ML estimates for possibly hypothetical materials:

ML-r²SCAN gives Y3InSn16Te6 (P63/mmc) a predicted band gap of 0.0 eV. ML-r²SCAN gives a (001)-oriented surface of LaYTc8Ge4 (P1) a work function of 3.1 eV. ML-r2SCAN+rVV10 predicts that a (11-20)-oriented surface of diarsenic tritelluride (P31) has a surface energy of 0.3 J/m². ML-r2SCAN+rVV10 gives HfAs2S7 (P-1) an energy of formation of -0.5 eV per atom. an ML model of a learned potential predicts that amorphous Si49Sc33La13Al5 oxynitride with 11% N has a density of 3.5 g/cm³. ML-r2SCAN+rVV10 predicts that the Si_Sn–Sn_Si double antisite in SiSnS3 (Pnma) (charge: 0) has an energy to exchange two nearby atoms of 2.7 eV. ML-r2SCAN+rVV10 predicts that NaSi26H8O2F11 (P1) has a hole mass of 1.0 m_e. ML-r2SCAN+rVV10 with HSE06 band edges predicts that monolayer SnSe on Cu(111) (remark: this method failed a lab check) has an electron barrier of 0.7 eV.